Approximate values: calculated results with some random noise added.

System: In in place of Ge or Si at the interface of Si0.75Ge0.25 on Si(110) (0.6×10¹⁴ per cm²) (remark: the alloy is an ordered stand-in); functional: approximate r2SCAN; segregation energy (from the interior of Si0.75Ge0.25): 0.01 eV.
The predicted binding energy (positive if they attract) (Cl_S(+1) + v_W(-2) → Cl_S–v_W(-1)) for Cl on S's site next to a vacancy of W in 2H-WS2 (P63/mmc), using approximate HSE06, is 2.58 eV.
The table lists the approximate r2SCAN upper bound on the migration barrier (in all three dimensions) for N-vacancy-assisted migration of N-site C in wurtzite AlN (q = +2) as about 3.57 eV.
What does approximate r²SCAN+rVV10 with HSE06 band edges give for the valence offset (film less substrate) of R-3m B6P(01-12) on I-42d MgSiAs2(100)? about -0.85 eV.
For the Sr$_{Zr}$–N$_{O}$ center in monoclinic ZrO$_{2}$ (P2$_{1}$/c) (remark: N_O–Sr_Zr(+5) may not be converged; the host may rearrange around Sr_Zr(0)), we find the approximate PBE0 binding energy (positive if they attract) (N_O(+5) + Sr_Zr(0) → N_O–Sr_Zr(+5)) to be 1.1 eV.
With exchange and correlation described by approximate r²SCAN (VASP, relaxed), the shift of the electron barrier for the B_Si defect coordinated to 1 Ti and 4 Si at site 4 in plane 2 of Si/a-Ti$_{0.50}$Si$_{0.50}$ junction sample 7 is 0.11 eV.
Within the approximate HSE06 approximation, the transition level above valence band (0/-1) for Al on Hf's site next to Sr on Hf's site in monoclinic HfO2 (P21/c) (remark: the host may rearrange around Al_Hf–Sr_Hf(0); the host may rearrange around Al_Hf–Sr_Hf(-1)) takes the value about 0.24 eV.
For reference, the approximate HSE06+SOC hole barrier from the first layer into the second for an AlAs/Al$_{0.375}$Ga$_{0.625}$As heterostructure, coherently strained to (001)-oriented Al$_{0.9375}$Ga$_{0.0625}$As is about -0.31 eV.
Method: approximate r2SCAN; property: metastable transition level above valence band (+5/+4); structure: the Si$_{Hf}$–C$_{O}$ center in ZrHfO$_{4}$ (Pc, ordered alloy); value: about 0.76 eV.
System: the V$_{Si}$–Ti$_{Si}$ center in beta-Si$_{3}$N$_{4}$ (remark: Ti_Si–v_Si(0) can rearrange into a lower defect; the host may rearrange around Ti_Si–v_Si(0); Ti_Si–v_Si can rearrange into a lower defect; v_Si can rearrange into a lower defect); functional: approximate HSE06; binding energy (positive if they attract) (Ti_Si(0) + v_Si(0) → Ti_Si–v_Si(0)): 1.21 eV.
With the approximate r2SCAN functional, the segregation energy (from the interior of GaAs) for F as an interstitial at the interface of Al0.25Ga0.75As on GaAs(001) (1.56×10¹⁴ per cm²) works out to about -0.6 eV.
Applied to Nb-vacancy-assisted migration of Nb-site Cu in bcc Nb, approximate r2SCAN gives the solute-vacancy binding energy (positive if they attract) as about 0.35 eV.
The approximate r2SCAN number for the energy relative to the main interface site (as an interstitial, in the interface) of O as an interstitial at the interface of Ge on Si(111) (1.95×10¹⁴ per cm²) is 0.0 eV.
The approximate HSE06 transition level below conduction band (+2/-2) for the Ti$_{Hf}$–C$_{O}$ center in o-HfO$_{2}$ (Pca2$_{1}$) is about 2.52 eV.
